Estimated by a model fitted to DFT

Al<sub>3</sub>Sc(111) on a MoB<sub>2</sub>(10−14) substrate | surrogate r²SCAN+rVV10 (remark: this method has passed no lab check, and failed one on pairs that react) | interfacial cleavage energy 3.15 J/m2
Ta<sub>2</sub>AlC(0001)/Mo<sub>2</sub>GaC(0001) interface | surrogate r²SCAN+rVV10 | work of separation (WoS) 6.84 J/m2
MgB<sub>2</sub>(10-11)/NiSi(001) interface | surrogate r²SCAN+rVV10 | work of separation (WoS) 2.65 J/m2
Ca(110)/IrO<sub>2</sub>(110) interface | surrogate r²SCAN+rVV10 | work of separation (WoS) 4.52 J/m2
β-Co(111)/Na<sub>2</sub>S(110) interface | surrogate r²SCAN+rVV10 (remark: this method failed a lab check: work of separation) | work of separation (WoS) 1.11 J/m2
Pb(111) on a LiTaO<sub>3</sub>(11−20) substrate | surrogate r²SCAN+rVV10 (remark: this method failed a lab check: a work of adhesion's change between two substrates) | interfacial cleavage energy 0.43 J/m2
BaMoO<sub>3</sub>(100)/ScPtSb(100) interface | surrogate r²SCAN+rVV10 (remark: this method failed a lab check: work of separation) | work of separation (WoS) 1.28 J/m2
Ru<sub>2</sub>Si(010)/SiC<sub>2</sub>N<sub>4</sub>(110) interface | surrogate r²SCAN+rVV10 (remark: this method failed a lab check: work of separation) | work of separation (WoS) 0.85 J/m2
I4/mmm NbGa3(001) on Fm-3m Au(100) | surrogate r²SCAN+rVV10 | work of separation (WoS) 2.76 J/m2
Pm-3m MgAg(100) on I4/mcm Hf2Si(101) | surrogate r²SCAN+rVV10 | work of separation (WoS) 2.64 J/m2
NbIr(100)/GaAs(100) interface | surrogate r²SCAN+rVV10 (remark: this method failed a lab check: work of separation) | work of separation (WoS) 3.17 J/m2
Al<sub>3</sub>Sc(111) on a ScPO<sub>4</sub>(100) substrate | surrogate r²SCAN+rVV10 (remark: this method failed a lab check: a work of adhesion's change between two substrates) | interfacial cleavage energy 0.67 J/m2
TaP(001)/Ta<sub>3</sub>Al<sub>2</sub>C(100) interface | surrogate r²SCAN+rVV10 | work of separation (WoS) 4.66 J/m2
P63/mmc Co(10-10) on Pnma NiSi(011) | surrogate r²SCAN+rVV10 | work of separation (WoS) 3.47 J/m2
PtAl(110)/Cu<sub>3</sub>Al(100) interface | surrogate r²SCAN+rVV10 | work of separation (WoS) 3.05 J/m2
monoclinic MoO<sub>2</sub>(010)/FeP<sub>2</sub>(001) interface | surrogate r²SCAN+rVV10 (remark: this method failed a lab check: work of separation) | work of separation (WoS) 2.05 J/m2
Nb<sub>3</sub>Ge(110)/Nb<sub>3</sub>Pt(110) interface | surrogate r²SCAN+rVV10 | work of separation (WoS) 5.26 J/m2
P63/mmc Ti(0001) on Fd-3m Ge(100) | surrogate r²SCAN+rVV10 (remark: this method failed a lab check: work of separation) | work of separation (WoS) 3.01 J/m2
Fd-3m YNi2(100) on Pm-3n V3Sb(100) | surrogate r²SCAN+rVV10 | work of separation (WoS) 3.93 J/m2
P42/mnm RuO2(100) on Pm-3m TmIn3(110) | surrogate r²SCAN+rVV10 | work of separation (WoS) 3.23 J/m2
LiCoO₂(10-14)/CaMg₂As₂(0001) interface | surrogate r²SCAN+rVV10 | work of separation (WoS) 1.01 J/m2
TiTe<sub>2</sub>(0001)/Al<sub>6</sub>Ge<sub>5</sub>(11-20) interface | surrogate r²SCAN+rVV10 (remark: this method failed a lab check: work of separation) | work of separation (WoS) 0.72 J/m2
ThSe(100)/AlO<sub>2</sub>H(100) interface | surrogate r²SCAN+rVV10 (remark: this method failed a lab check: work of separation) | work of separation (WoS) 0.83 J/m2
Ag(111)/Sb<sub>2</sub>Te<sub>3</sub>(0001) interface | surrogate r²SCAN+rVV10 (remark: this method failed a lab check: work of separation) | work of separation (WoS) 0.82 J/m2
I4/mmm TiH2(112) on Fm-3m NaI(100) | surrogate r²SCAN+rVV10 (remark: this method failed a lab check: work of separation) | work of separation (WoS) 0.51 J/m2
BaMoO<sub>3</sub>(111)/MoC(11-20) interface | surrogate r²SCAN+rVV10 | work of separation (WoS) 3.93 J/m2
Cu<sub>3</sub>Sn(100)/La<sub>2</sub>Pd<sub>2</sub>O<sub>5</sub>(110) interface | surrogate r²SCAN+rVV10 (remark: this method failed a lab check: work of separation) | work of separation (WoS) 1.34 J/m2
TiN(100)/MgSc<sub>2</sub>S<sub>4</sub>(100) interface | surrogate r²SCAN+rVV10 (remark: this method failed a lab check: work of separation) | work of separation (WoS) 0.81 J/m2
Nb<sub>3</sub>B<sub>2</sub>(100)/ScB<sub>2</sub>(10-11) interface | surrogate r²SCAN+rVV10 | work of separation (WoS) 4.13 J/m2
CoSi(110)/Sc<sub>2</sub>S<sub>3</sub>(001) interface | surrogate r²SCAN+rVV10 (remark: this method failed a lab check: work of separation) | work of separation (WoS) 0.93 J/m2
SrGa<sub>4</sub>(101)/Ti<sub>3</sub>InN(100) interface | surrogate r²SCAN+rVV10 | work of separation (WoS) 2.45 J/m2
TbMg(100)/NbP(001) interface | surrogate r²SCAN+rVV10 | work of separation (WoS) 3.39 J/m2